Estimates for ideal, clean interfaces

Formula, Functional, Remark, Ideal work of separation (W_sep) [J/m^2]
orthorhombic CaAg (010)/half-Heusler YPtSb (110) junction, estimated r2SCAN+rVV10, this method failed a lab check: work of separation, 1.6
tetragonal WSi2 (101)/NaTl-type LiGa (110) junction, estimated r2SCAN+rVV10, -, 2